Estimated by a model fitted to DFT

- P63/m Ca5P3O12F(11-20) on I4/mcm TlInSe2(100): ML-estimated r2SCAN+rVV10 work of separation 0.39 J/m²
- Rh(111) on W-terminated WC(0001): ML-estimated r2SCAN+rVV10 (remark: this method has passed no lab check, and failed one on pairs that react) work of separation 5.76 J/m²
- monoclinic NbTe2(20-1)/rhombohedral Sr3P2O8(0001) stack: ML-estimated r2SCAN+rVV10 (remark: this method failed a lab check: work of separation) work of separation 0.34 J/m²
- Rh(111) on C49-structured TiSi2(111): ML-estimated r2SCAN+rVV10 (remark: this method has passed no lab check, and failed one on pairs that react) work of separation 4.7 J/m²
- orthorhombic TiSi(001)/trigonal Ge2Sb2Te5(0001) stack: ML-estimated r2SCAN+rVV10 (remark: this method failed a lab check: work of separation) work of separation 0.88 J/m²
- orthorhombic Hf3AlN(010)/monoclinic Y2GeO5(20-1) stack: ML-estimated r2SCAN+rVV10 (remark: this method failed a lab check: work of separation) work of separation 2.51 J/m²
- hexagonal Zn(0001)/CsCl-type HoHg(100) stack: ML-estimated r2SCAN+rVV10 work of separation 2.19 J/m²
- hexagonal MnAs(10-11)/orthorhombic Zr3AlN(001) stack: ML-estimated r2SCAN+rVV10 work of separation 2.82 J/m²
- β′-NbRu(111)/hexagonal HfB2(10-11) stack: ML-estimated r2SCAN+rVV10 work of separation 4.64 J/m²
- Pnma Cr3C2(001) on Fm-3m CaS(100): ML-estimated r2SCAN+rVV10 (remark: this method failed a lab check: work of separation) work of separation 1.48 J/m²
- 413 MAX phase AlTi4N3(0001)/tetragonal Dy2O2Te(103) stack: ML-estimated r2SCAN+rVV10 (remark: this method failed a lab check: work of separation) work of separation 2.36 J/m²
- CsCl-type PrCd(111)/cubic KMgF3(100) stack: ML-estimated r2SCAN+rVV10 (remark: this method failed a lab check: work of separation) work of separation 0.72 J/m²
- Fm-3m PbS(100) on I-42d CdSnP2(100): ML-estimated r2SCAN+rVV10 work of separation 0.38 J/m²
- cubic LaRu2(100)/cubic HfC(100) stack: ML-estimated r2SCAN+rVV10 work of separation 2.6 J/m²
- P3121 IrGe4(0001) on Pna21 ZnGeN2(100): ML-estimated r2SCAN+rVV10 (remark: this method failed a lab check: work of separation) work of separation 2.23 J/m²
- Pnnm Zr2Se(100) on Fm-3m LuS(100): ML-estimated r2SCAN+rVV10 work of separation 1.34 J/m²
- P4/mmm TiAl(110) on F-43m ZnS(110): ML-estimated r2SCAN+rVV10 (remark: this method failed a lab check: work of separation) work of separation 1.41 J/m²
- F-43m HoNiSb(110) on Pnma YF3(010): ML-estimated r2SCAN+rVV10 work of separation 0.8 J/m²
- Sb(0001) on YB-ended YB2(11−21) (aluminium diboride structure): ML-estimated r2SCAN+rVV10 (remark: this method has passed no lab check, and failed one on pairs that react) work of separation 0.91 J/m²
- anti-ThCr2Si2-type Gd2BiO2(001)/hexagonal LiPd(0001) stack: ML-estimated r2SCAN+rVV10 work of separation 3 J/m²
- fcc Cu(110)/orthorhombic Sr3GeO(100) stack: ML-estimated r2SCAN+rVV10 (remark: this method failed a lab check: work of separation) work of separation 1.46 J/m²
- rock-salt CdO(100)/monoclinic LuTaO4(11-1) stack: ML-estimated r2SCAN+rVV10 work of separation 1.28 J/m²
- tetragonal NbPd3(112)/hexagonal LaZn5(0001) stack: ML-estimated r2SCAN+rVV10 work of separation 3.5 J/m²
- orthorhombic SrRuO3(010)/orthorhombic SrBi2Ta2O9(100) stack: ML-estimated r2SCAN+rVV10 (remark: this method failed a lab check: work of separation) work of separation 1.76 J/m²
- tetragonal ZrAl3(001)/fluorite-type HgF2(100) stack: ML-estimated r2SCAN+rVV10 (remark: this method failed a lab check: work of separation) work of separation 3.91 J/m²
- tetragonal Ba2SnO4(001)/tetragonal BaTiO3(110) stack: ML-estimated r2SCAN+rVV10 work of separation 0.61 J/m²
- cubic ZrN(100)/fcc Ag(110) stack: ML-estimated r2SCAN+rVV10 work of separation 1.62 J/m²
- tetragonal SmSF(001)/tetragonal AgIn5Se8(001) stack: ML-estimated r2SCAN+rVV10 work of separation 0.29 J/m²
- cubic LaNi2(100)/cubic Xe(111) stack: ML-estimated r2SCAN+rVV10 (remark: this method failed a lab check: work of separation) work of separation 0.21 J/m²
- cubic Pd13Te3(111)/tetragonal FeGa3(111) stack: ML-estimated r2SCAN+rVV10 (remark: this method failed a lab check: work of separation) work of separation 3.59 J/m²
- orthorhombic V6Si5(011)/cubic TiRu(110) stack: ML-estimated r2SCAN+rVV10 work of separation 3.99 J/m²
- Im-3m W(110) on Pnma Sr2Sn(001): ML-estimated r2SCAN+rVV10 (remark: this method failed a lab check: work of separation) work of separation 1.95 J/m²